# Surrogate-model predictions for materials that may not exist (not calculations)

Compound, Symmetry, System, Theory, Remark, Result
rhombohedral NaBi₃Se₂Br₆ (0001), #166, -, ML-r²SCAN+rVV10, -, valence band maximum below the vacuum level 6.8 eV
trigonal La₂EuO₃, #164, -, ML-HSE, -, predicted band gap E_g 0.0 eV
tetragonal CuAlSe₂, #115, Se_Al defect, ML-HSE, further charges may be stable, (0/-) defect level above the top of the valence band 0.8 eV
orthorhombic Mg₄Co₇Al, #38, -, ML-r²SCAN, -, ΔH_f 0.0 eV/atom
N-ended Ta₂N(112̄1)/Sr(001) interface, -, -, ML-r²SCAN+rVV10, this method failed a lab check, interfacial cleavage energy 1.5 J/m2
rhombohedral Bi, #166, dilute Ti impurity, ML-r²SCAN+rVV10, -, heat of solution with respect to the pure elemental solute 1.4 eV
orthorhombic C₂₆H₂₆O₂, #58, -, ML-HSE, -, predicted band gap E_g 3.4 eV
"Fm-3m Al(110) on Pm-3m BaSnO3(110), fit 3", -, -, ML-r²SCAN+rVV10, this method failed a lab check, work of separation (WoS) 2.2 J/m2
trigonal ZnNiCoF₆, #163, -, ML-HSE, -, predicted band gap E_g 5.0 eV
α-FeSi2 on β-Ga2O3(-201), -, -, ML-r²SCAN, -, interface energy E_int -1.1 J/m2
orthorhombic CrNi₅Al₆, #65, -, ML-r²SCAN, -, modulus of elasticity in shear 83 GPa
rock salt MgTe, -, N_Te defect, ML-HSE, further charges may be stable, (0/-) defect level above the top of the valence band 0.1 eV